Machine-learning estimates for possibly hypothetical materials (not calculations):

With ML-HSE06 with spin–orbit coupling, we obtain for an In0.4375Ga0.5625As0.6875P0.3125/InAlP (75% In) heterostructure, pseudomorphic on In0.375Al0.625As(001) (remark: this method failed a lab check) a conduction band offset of In0.75Al0.25P with respect to In0.4375Ga0.5625As0.6875P0.3125 of 0.45 eV. Calculations on Ca2Pd4GaAs3 (space group P-4m2) with ML-r2SCAN meta-GGA yield an estimated electronic band gap of 0.00 eV.